Co2FeF6 (space group P42/mnm) by ML-r2SCAN+U (remark: without LO-TO splitting) → maximum zone-center phonon frequency (no LO-TO splitting) 519 cm⁻¹
CdCsTeS (space group Cc, monoclinic) by ML-r²SCAN (remark: without LO-TO splitting) → maximum zone-center phonon frequency (no LO-TO splitting) 351 cm⁻¹
ZnIn₂GeO₆ (space group Cc, monoclinic) by ML-r²SCAN (remark: without LO-TO splitting) → maximum zone-center phonon frequency (no LO-TO splitting) 758 cm⁻¹
KRbNp₂CuAgS₆ (space group P-1, triclinic) by ML-r2SCAN+rVV10 (remark: without LO-TO splitting) → maximum zone-center phonon frequency (no LO-TO splitting) 320 cm⁻¹
Mn₂TiO₆ (space group P4₂/mnm, tetragonal) by ML-r2SCAN+U (remark: without LO-TO splitting) → maximum zone-center phonon frequency (no LO-TO splitting) 807 cm⁻¹
ordered W₀.₅Mo₀.₅Se₃ (space group P2₁/c, monoclinic) by ML-r²SCAN (remark: without LO-TO splitting) → maximum zone-center phonon frequency (no LO-TO splitting) 323 cm⁻¹
Cs₂MgGe₄ (space group Imm2, orthorhombic) by ML-r²SCAN (remark: without LO-TO splitting) → maximum zone-center phonon frequency (no LO-TO splitting) 321 cm⁻¹
Ca₃Zn₂O₅ (space group Pmn2₁, orthorhombic) by ML-r²SCAN (remark: without LO-TO splitting) → maximum zone-center phonon frequency (no LO-TO splitting) 577 cm⁻¹
NaMg₄V₃Se₁₂ (space group I-42d, tetragonal) by ML-r²SCAN (remark: without LO-TO splitting) → maximum zone-center phonon frequency (no LO-TO splitting) 378 cm⁻¹
LiPtHg (space group F-43m, cubic) by ML-r²SCAN (remark: without LO-TO splitting) → maximum zone-center phonon frequency (no LO-TO splitting) 262 cm⁻¹
MnSn₅BiSe₃S₈ (space group P-1, triclinic) by ML-r2SCAN+rVV10 (remark: without LO-TO splitting) → maximum zone-center phonon frequency (no LO-TO splitting) 294 cm⁻¹
Na₂Y₂B₂TeO₁₀ (space group P2₁/c, monoclinic) by ML-r²SCAN (remark: without LO-TO splitting) → maximum zone-center phonon frequency (no LO-TO splitting) 1383 cm⁻¹
PdP₄O₈ (space group Cm, monoclinic) by ML-r2SCAN+U (remark: without LO-TO splitting) → maximum zone-center phonon frequency (no LO-TO splitting) 1215 cm⁻¹
Mn₂CoS₆ (space group C2/m, monoclinic) by ML-r2SCAN+rVV10 (remark: without LO-TO splitting) → maximum zone-center phonon frequency (no LO-TO splitting) 374 cm⁻¹
Ti₈P₄O₂₁F₃ (space group Pmn2₁, orthorhombic) by ML-r2SCAN+U (remark: without LO-TO splitting) → maximum zone-center phonon frequency (no LO-TO splitting) 1155 cm⁻¹
SrPbSiO₄ (space group P2₁2₁2₁, orthorhombic) by ML-r²SCAN (remark: without LO-TO splitting) → maximum zone-center phonon frequency (no LO-TO splitting) 956 cm⁻¹
Ag₆Hg₃Se₂O₄ (space group P222₁, orthorhombic) by ML-r2SCANh (remark: without LO-TO splitting) → maximum zone-center phonon frequency (no LO-TO splitting) 552 cm⁻¹
K₃Zn₂Po₂BiPt (space group P-1, triclinic) by ML-r2SCAN+rVV10 (remark: without LO-TO splitting) → maximum zone-center phonon frequency (no LO-TO splitting) 205 cm⁻¹
Ba₃GaN₃HF (space group Pnma, orthorhombic) by ML-r²SCAN (remark: without LO-TO splitting) → maximum zone-center phonon frequency (no LO-TO splitting) 2314 cm⁻¹
Zr3Al (space group Pm-3n) by ML-r²SCAN (remark: without LO-TO splitting) → maximum zone-center phonon frequency (no LO-TO splitting) 255 cm⁻¹
SrMg(SO₄)₂ (space group R-3, rhombohedral) by ML-r2SCAN+U (remark: without LO-TO splitting) → maximum zone-center phonon frequency (no LO-TO splitting) 1189 cm⁻¹
ZnSc₂GeO₆ (space group P2₁/m, monoclinic) by ML-r2SCAN+U (remark: without LO-TO splitting) → maximum zone-center phonon frequency (no LO-TO splitting) 794 cm⁻¹
CaTeO₄ (space group I4₁/amd, tetragonal) by ML-r²SCAN (remark: without LO-TO splitting) → maximum zone-center phonon frequency (no LO-TO splitting) 854 cm⁻¹
C8H20S2CoO6 (space group P-1) by ML-r2SCAN+rVV10 (remark: without LO-TO splitting) → maximum zone-center phonon frequency (no LO-TO splitting) 3347 cm⁻¹